| compound | symmetry | functional | result |
|---|---|---|---|
| Fr₃Cs₂RbPd₃I₁₂ | P2, monoclinic | ML-r2SCAN + spin-orbit coupling | conduction-band spin-splitting constant α 0.0826 eV Å |
| CuVSe₂ | P6₃/mmc, hexagonal | ML-DFT-r2SCAN | estimated band gap volume deformation potential 0.97 eV |
| K₂MgZrF₈ | P-3m1, trigonal | ML-DFT-HSE06 | reflectivity below the band gap 0.0291 |
| Na₂PrBr₅ | Pnma, orthorhombic | ML-r2SCAN+rVV10 | speed of sound (longitudinal) 3.07 km s⁻¹ |